Surrogate-model predictions

According to ML-r2SCAN+rVV10, Fm-3m Co(100) on Fm-3m PbSe(100) (remark: this method failed a lab check: work of separation) has a work of separation of 1.68 J/m². According to ML-r2SCAN+rVV10, Fm-3m Rh(110) on Fd-3m Ge(110) (remark: this method failed a lab check: work of separation) has a work of separation of 3.97 J/m². At the ML-r2SCAN+rVV10 level, a half-Heusler LiZnN (110)/hexagonal NaO (10-10) junction shows a work of separation of 1.37 J/m². At the ML-r2SCAN+rVV10 level, a rhombohedral Bi (01-12)/tetragonal Hf3Si2 (110) junction shows a work of separation of 2.7 J/m².